Values estimated by a neural network

[ML-r²SCAN with HSE06 band edges] Mg8B5N10Cl [#74], antisite N on the B sublattice, growth conditions most conducive to defect formation (remark: further charges may be stable): formation energy with Fermi level in mid gap = 3.73 eV
[ML-r²SCAN+rVV10] Al4CrSnAuS9 [#2], (0 0 1) facet: ionization energy = 5.30 eV
[ML-r²SCAN] La3LuPt4 [#6]: shear modulus = 26.3 GPa
[ML-HSE06 + SOC] Al0.5Ga0.5As0.125Sb0.875–ZnxMg1−xTe (x = 0.9375) heterointerface, pseudomorphic on InP(001) (remark: this method failed a lab check): electron barrier from the first layer into the second = 0.30 eV
[an ML model of the study of adsorption in HSE06+D4 (starting from r²SCAN's structures)] ZnIn2SiP4 [#121], (0 0 1) facet: adsorption energy of H2O by HSE06+D4 = -0.70 eV
[ML-r²SCAN+rVV10] Cs8(SH)4(SeH)3F [#6], (1 1 0) facet: surface energy = 0.24 J/m2
[ML-r²SCAN] amorphous Te48Ti32Sb20 oxide (remark: a learned potential made the glass): static dielectric constant = 21.2
[ML-r²SCAN+rVV10] SrHgO2 [#166]: predicted band gap = 2.93 eV
[an ML model of a dielectric-dependent hybrid + SOC] β-(AlxGa1−x)2O3 (x = 0.625)–β-Al1.25In0.5Ga0.25O3 heterointerface, pseudomorphic on β-AlGaO3(001) (remark: this method failed a lab check): hole barrier from the first layer into the second = -0.24 eV
[ML-r²SCAN+rVV10 with HSE06 band edges] 1L-WSi2N4/Ta2Se (remark: this method failed a lab check): electron barrier = 0.84 eV
[ML-r²SCAN] Mg2I [#129], (0 0 1) facet: work function = 3.69 eV
[ML-r²SCAN with HSE06's shift] a-Nb0.55Hf0.41Si0.04Ox (remark: a learned potential made the glass; this method failed a lab check): predicted Tauc gap = 4.30 eV